These calculated values have been blurred a little, so none is exact.

For $\mathrm{Hf_{Zr}}$–$\mathrm{Y_{Zr}}$ in monoclinic zirconia (P2$_1$/c), the binding energy of the complex (($\mathrm{Hf_{Zr}}$–$\mathrm{Y_{Zr}}$)$^{×}$ from $\mathrm{Hf_{Zr}}^{×}$ + $\mathrm{Y_{Zr}}^{×}$, energy released on pairing) expected from approximate HSE06 is about 0.3 eV.
The approximate r2SCAN interface segregation energy E$_{seg}$ with respect to bulk Ge for Si$_{0.5}$Ge$_{0.5}$ on Ge(001) with a substitutional Be impurity (Ge or Si site) at the interface (2D concentration of 1.55×10¹⁴ atoms per cm²) (remark: the alloy is an ordered stand-in) is about 0.0 eV.
If you need the energy for Ge-site substitution in the second Si$_{0.5}$Ge$_{0.5}$ atomic layer with respect to the main interfacial site for a substitutional Bi impurity (Ge or Si site) at the Si$_{0.5}$Ge$_{0.5}$-on-Si(001) interface (2D concentration of 1.69×10¹⁴ atoms per cm²) (remark: the alloy is an ordered stand-in), approximate r2SCAN gives 0.02 eV.
At the approximate HSE06 level, the relative energy (Al site in bulk-like Al$_{0.25}$Ga$_{0.75}$As vs. main interface site) for zinc substituted for aluminum or gallium at the interface between Al$_{0.25}$Ga$_{0.75}$As and the GaAs(001) substrate (2D concentration of 1.56×10¹⁴ atoms per cm²) is 0.09 eV.
Turning to $\mathrm{C_{O}}$–$\mathrm{Ca_{Al}}$ in α-alumina (R$\bar{3}$c) (remark: the host may rearrange around C_O–Ca_Al(+2)), the approximate HSE06 (2+/+) charge transition level above the VBM amounts to about 2.48 eV.
Density functional theory with approximate HSE06 puts the binding energy of the complex (neutral pair from neutral constituents, energy released on pairing) for $\mathrm{Zr_{Hf}}$–$\mathrm{H_{i}}$ in ferroelectric orthorhombic hafnium oxide at about 0.6 eV.
Question: For the HfSi$_2$ (001)/NbRu (101) interface, what is the interface separation energy in approximate r²SCAN+rVV10? Answer: about 3.64 J m-2.
The conduction band offset of Hg$_{0.25}$Zn$_{0.125}$Mg$_{0.625}$Se with respect to Hg$_{0.1875}$Mg$_{0.8125}$Se that approximate HSE06 with spin–orbit coupling assigns to the Mg$_{0.8125}$Hg$_{0.1875}$Se/Hg$_{0.25}$Zn$_{0.125}$Mg$_{0.625}$Se heterojunction, coherently strained to (001)-oriented Hg$_{0.1875}$Mg$_{0.8125}$Se is about -0.2 eV.
Evaluating the (+/0) charge transition level above the VBM for $\mathrm{La_{Hf}}$–$\mathrm{Y_{Zr}}$ in HZO (Pc, atomically ordered alloy) (remark: the host may rearrange around La_Hf–Y_Zr(+1)) with approximate r2SCAN gives -0.52 eV.
With the approximate HSE06 functional, the interface segregation energy with respect to a bulk-like site in AlN for the Sb-on-N substitutional defect at the interface of AlN on (0001)-oriented GaN (2D concentration of 2.85×10¹⁴ atoms per cm²) works out to about -1.94 eV.
The binding energy of the complex (neutral pair from neutral constituents, energy released on pairing) for $\mathrm{H_{i}}$–$\mathrm{H_{i}}$ in fluorite calcium fluoride, according to approximate HSE06, is 4.34 eV.
